Approximate values: calculated results with some random noise added.

For C on N's site next to O on N's site in wurtzite GaN (P63mc), the approximate HSE binding energy (neutral pair from neutral constituents, > 0 is attractive) is about 2.3 eV.
For the nitrogen-oxygen pair (NP–OP) in ZB InP, the binding energy ((N_P–O_P)¹⁺ formed from N_P⁰ + O_P¹⁺, > 0 is attractive) at the approximate HSE level of theory is about 0.1 eV.
The approximate PBE0 prediction for the binding energy ((V_B–V_N)⁰ formed from V_B¹⁻ + V_N¹⁺, > 0 is attractive) of a boron–nitrogen divacancy (VB–VN) in c-BN (remark: v_N can rearrange into a lower defect) is 3.16 eV.
Q: What is the approximate r²SCAN upper limit of the migration energy within the (0 0 1) plane for diffusion of aluminum-site magnesium via aluminum vacancies in θ-Al₂O₃ (C2/m, charge state -4)? A: about 3.39 eV.
Note that the approximate r²SCAN impurity-vacancy binding energy (positive for attraction) for diffusion of aluminum-site gold via aluminum vacancies in fcc Al (Fm3̄m) is about 0.2 eV.
Using approximate HSE06 + spin-orbit coupling, we find that the conduction band step from Al₀.₄₃₇₅Ga₀.₅₆₂₅Sb to In₀.₇₅Al₀.₂₅As₀.₆₈₇₅Sb₀.₃₁₂₅ for a Ga₀.₅₆₂₅Al₀.₄₃₇₅Sb/In₀.₇₅Al₀.₂₅As₀.₆₈₇₅Sb₀.₃₁₂₅ heterostructure, (001) orientation, at the in-plane lattice constant of GaSb is about -0.7 eV.
Approximate r2SCAN+rVV10 with HSE06 band edges valence band step from TiO₂ to La₂Hf₂O₇ for La₂Hf₂O₇ (110)/TiO₂ (100) (P4₂/mnm): -0.6 eV.
We consider rhombohedral Ga₂O₃ (011̄2)/ScNbO₄ (010), for which the approximate r2SCAN+rVV10 with HSE06 band edges conduction band step from ScNbO₄ to Ga₂O₃ is 0.5 eV.
Density functional theory with approximate r²SCAN puts the minimum energy found with respect to the nearest pair for charge +1 and defect–defect distance 5.68 Å for the indium-sulfur pair (InGe–SGe) in diamond-cubic Ge (Fd3̄m) at about 1.04 eV.
Density functional theory with approximate PBE0 puts the (0/2−) CTL above the VBM for the hydrogen-hydrogen pair (Hᵢ–Hᵢ) in w-AlN at 4.37 eV.
In the approximate r²SCAN description of diffusion of niobium-site titanium via niobium vacancies in bcc Nb (Im3̄m), the Arrhenius activation energy for diffusion is about 3.43 eV.
The E(impurity at interface) − E(impurity in bulk Si) that approximate HSE assigns to Zn_Ge or Zn_Si at the Ge/Si(001) interface (at a coverage of 1.69 × 10¹⁴ atoms cm⁻²) is about -0.91 eV.
For CuZn (110) bonded to tetragonal zirconia-structured HfO₂ (101) (remark: this method failed a lab check: a work of adhesion's change between two substrates), approximate r2SCAN+rVV10 gives the work of separation as 1.02 J/m².
The approximate r²SCAN result for the unrelaxed work of separation of a-ZrO₂ with a crystalline Rh₃Ru metal gate, with 4.5 interfacial O atoms per nm² (remark: a learned potential made the glass) is 2.2 J/m².
Turning to beryllium substituted for aluminum or indium at the interface between In₀.₅Al₀.₅As and the InP(001) substrate (at a coverage of 1.43 × 10¹⁴ atoms cm⁻²), the approximate r²SCAN site-energy difference ΔE (In₀.₅Al₀.₅As interior − InP interior) amounts to about -0.1 eV.
